# Output of a DFT surrogate for materials that may not exist (not simulated directly)

crystal & space group & system & method & remark & result \\
\hline
titania & I4$_1$/amd, no. 141 & Nb on the Ti site, in the growth that favours it most & ML-r2SCAN with HSE06 band edges & further charges may be stable & energy of defect formation with the Fermi level at the gap centre -1.01 eV \\
CuVO$_3$ & R-3, no. 148 & N on the O site & ML-r2SCAN with HSE06 band edges & further charges may be stable & (+1/0) level relative to the valence band maximum 0.34 eV \\
elpasolite Cs$_2$KYF$_6$ & - & Ca at an interstitial site, in the growth that favours it most & ML-r2SCAN with HSE06 band edges & further charges may be stable & energy of defect formation with the Fermi level at the gap centre -1.82 eV \\
K$_2$ZrSe$_3$ & C2/m, no. 12 & potassium–zirconium anti-site defect pair, charge: 0 & ML-r²SCAN & - & total energy change on exchanging the positions of two nearby atoms 1.89 eV \\
Cu$_2$Mg$_2$O$_3$ & P-1, no. 2 & - & ML-HSE & - & ion-clamped dielectric constant 4.45 \\
C$_7$H$_4$OBr$_2$ & Pccn, no. 56 & - & ML-HSE & - & estimated VBM–CBM gap 3.61 eV \\
DyCdIn$_4$Sn$_6$Pt$_6$ & C2/c, no. 15 & - & ML-r²SCAN & - & bare plasma frequency ω$_{pl}$ 3.86 eV \\
FeRu & Pm-3m & (111) surface & ML-r²SCAN & - & E$_{surf}$ 2.85 J/m2 \\
PbZr0.25Ti0.75O3/AgTa0.75Nb0.25O3 on SrTiO3(001) & - & - & an ML model of a dielectric-dependent hybrid+SOC & this method failed a lab check & conduction band offset ΔE$_c$ (positive if lower in PbZr$_{0.25}$Ti$_{0.75}$O$_3$) 0.05 eV \\
In0.5Al0.0625Ga0.4375As/In0.0625Al0.3125Ga0.625As0.125Sb0.875 on In0.25Ga0.75As(001) & - & - & ML-HSE06+SOC & this method failed a lab check & conduction band offset ΔE$_c$ (positive if lower in In$_{0.5}$Al$_{0.0625}$Ga$_{0.4375}$As) 0.68 eV \\
strontium lutetium oxide & Pnma, no. 62 & - & ML-GW (G0W0 from r2SCAN) & - & estimated VBM–CBM gap 6.00 eV \\
Mo(110) deposited on Pt$_2$Si(101) (ThH2 structure) & - & - & ML-r2SCAN+rVV10 & this method failed a lab check & work of separation 3.82 J/m2 \\